Q: What does an ML model of a learned potential give for amorphous Al-Si-La-Y-O (cation ratio Al:Si:La:Y = 39:26:21:14)?
A: The ρ_mass is 3.95 g/cm3.

Q: What does ML-r2SCAN with HSE06 band edges give for a N_i center in MgCN2 (I-4m2) (remark: further charges may be stable)?
A: The ε(1+/0) − Ev is 1.05 eV.